Machine-learning estimates, not calculations

compound	functional	remark	result
LaSb (100) (Fm-3m)/HfS2 (0001) (P-3m1) interface	ML-estimated r²SCAN+rVV10	this method failed a lab check: work of separation	work of separation per unit area 0.52 J m⁻²
AgIn5Se8 (001) (P-42m)/KMgH3 (110) (Pm-3m) interface	ML-estimated r²SCAN+rVV10	-	work of separation per unit area 0.46 J m⁻²
ZnTe (100) (F-43m)/InP (100) (F-43m) interface	ML-estimated r²SCAN+rVV10	-	work of separation per unit area 1.64 J m⁻²
TiN (001) bonded to LiF (110) (rock salt structure)	ML-estimated r²SCAN+rVV10	this method failed a lab check: a work of adhesion's change between two substrates	interface separation energy 0.68 J m⁻²
Cr3Si (111) (Pm-3n)/GaN (100) (F-43m) interface	ML-estimated r²SCAN+rVV10	this method failed a lab check: work of separation	work of separation per unit area 4.7 J m⁻²
Pd (111) bonded to SiC (11−20) (4H structure)	ML-estimated r²SCAN+rVV10	this method failed its lab check	interface separation energy 3.76 J m⁻²
SrNb4O6 (001) (P4/mmm)/TiSb2 (110) (I4/mcm) interface	ML-estimated r²SCAN+rVV10	-	work of separation per unit area 1.28 J m⁻²
Ti2C (110) (Fd-3m)/CuAl (11-2) (C2/m) interface	ML-estimated r²SCAN+rVV10	-	work of separation per unit area 4.07 J m⁻²
P6/mmm HfB2(0001) on R-3m GaGeTe(0001)	ML-estimated r²SCAN+rVV10	this method failed a lab check: work of separation	work of separation per unit area 1.57 J m⁻²
VRh3 (111) (Pm-3m)/Cs2GeF6 (111) (Fm-3m) interface	ML-estimated r²SCAN+rVV10	this method failed a lab check: work of separation	work of separation per unit area 0.35 J m⁻²
Cmcm CaSO4(100) on I4/mmm La2O2Te(101)	ML-estimated r²SCAN+rVV10	-	work of separation per unit area 0.54 J m⁻²
ScAs (100) (Fm-3m)/Ru5Si3 (110) (Pbam) interface	ML-estimated r²SCAN+rVV10	-	work of separation per unit area 2.9 J m⁻²
NbFeSb (110) (F-43m)/ZnCr2O4 (110) (Fd-3m) interface	ML-estimated r²SCAN+rVV10	-	work of separation per unit area 2.49 J m⁻²
TaON (111) (P2_1/c)/BiCuS2 (001) (Pnma) interface	ML-estimated r²SCAN+rVV10	-	work of separation per unit area 0.81 J m⁻²
BaHI (001) (P4/nmm)/PbTe (110) (Fm-3m) interface	ML-estimated r²SCAN+rVV10	-	work of separation per unit area 0.23 J m⁻²
Fd-3m SrPd2(110) on Pbam Bi2Al4O9(010)	ML-estimated r²SCAN+rVV10	this method failed a lab check: work of separation	work of separation per unit area 1.89 J m⁻²